To the reader: each result here is what a machine-learned model estimates the named functional would give, not a calculation or measurement. Some random noise has been added.

Within the estimated HSE approximation, the E_bind (neutral pair from neutral constituents, > 0 is attractive) for the Cl_O–V_Ce pair in ceria (CeO₂) (Fm-3m, cubic) takes the value 3.68 eV.
In estimated HSE, the binding energy (positive if they attract) (between neutral defects) associated with the complex formed by a substitutional Cr impurity at the Si site and a substitutional Mg impurity at the Zr site in zircon (ZrSiO4) is about 2.8 eV.
Next is Ga(010) on WSi₂(101) with C impurities at 6.2e14 cm⁻² trapped beneath the film (remark: this method has passed no lab check, and failed one on pairs that react), where estimated r2SCAN+rVV10 puts the work of adhesion (energy per area to part the interface into relaxed surfaces, leaving the impurity where the energy is lower) at 2.1 J/m².
The estimated r2SCAN+rVV10 number for the relaxed work of adhesion of a layer of Ag(001) on a substrate of Ti-terminated Ti₅Si₃(0001) with O at a dose of 6.3e14 cm^-2 sandwiched between them (remark: this method has passed no lab check, and failed one on pairs that react) is about 0.85 J/m².
Estimated r2SCAN+rVV10 | the Au(001)/AlF₃(01-12) interface after the addition of 4.2 N atoms per square nanometre (remark: this method failed a lab check: a work of adhesion's change between two substrates) | relaxed interfacial work of separation | about 0.53 J/m²
Estimated HSE | a vacancy–Cd defect pair (Va$_{\mathrm{N}}$–Cd$_{\mathrm{B}}$) in hexagonal boron nitride | E$_{b}$ (positive means attraction) for neutral defects | 6.43 eV
With the estimated r2SCAN+rVV10 functional, the impurity-modified work of separation for Cu(001) deposited over a sheet density of 7.0e14 Ti atoms per cm² on SnO₂(110) (remark: this method failed a lab check: a work of adhesion's change between two substrates) works out to 1.3 J/m².
If you need the binding energy (positive if they attract) (between neutral defects) for a vacancy of N next to interstitial N in h-BN (P63/mmc), estimated HSE gives 9.9 eV.
